Surrogate-model predictions

surrogate HSE06 predicts that the W-H pair (W_Hf–Hᵢ) in ferroelectric orthorhombic HfO₂ has a complex binding energy (isolated defects minus complex) for (W_Hf-Hᵢ)⁻⁴ formed from W_Hf⁻³ + Hᵢ⁻¹ of 0.14 eV.

surrogate HSE06 predicts that C on B's site next to Hf on B's site in h-BN (P63/mmc) has a complex binding energy (isolated defects minus complex) for (C_B-Hf_B)⁰ formed from C_B⁰ + Hf_B⁰ of 1.26 eV.

ML-predicted HSE06 predicts that the S-Sn pair (S_C–Sn_Si) in 4H-SiC has a complex binding energy (isolated defects minus complex) for neutral pair from neutral constituents of 0.12 eV.